Estimates from a network trained on simulations for known or invented materials (not calculations).

orthorhombic calcium indium sulfide (Cmmm); ML-HSE06 hybrid DFT; predicted band gap: 2.05 eV
CrSi on Si(110); ML-r2SCAN with HSE06 band edges (remark: this method failed a lab check); electron barrier: 0.49 eV
CaYAlO4 (I4mm); ML-r2SCAN meta-GGA; mean electron mass: 0.63 electron masses
triclinic GeO<sub>12</sub>Sr<sub>4</sub>Ti<sub>3</sub> (P-1); ML-r2SCAN meta-GGA; hole mass: 2.33 m_e
tetragonal cadmium tin phosphide (100) covered by hexagonal SrPd<sub>5</sub> (0001); ML-r2SCAN+rVV10 (remark: this method failed a lab check); work of separation: 3.00 J/m²
trigonal LaMgP<sub>2</sub>Pd<sub>2</sub> (P-3m1); ML-r2SCAN meta-GGA; plasma frequency: 4.06 eV
P3121 BeF2(10-11) on C2/c Bi2Se3O10(110), fit 2; ML-r2SCAN+rVV10 with HSE06 band edges; valence offset (film less substrate): -3.34 eV
scandium trialuminide (111)/tungsten carbide-type tantalum nitride (10−10); ML-r2SCAN+rVV10 (remark: this method failed a lab check); work of separation: 2.27 J/m²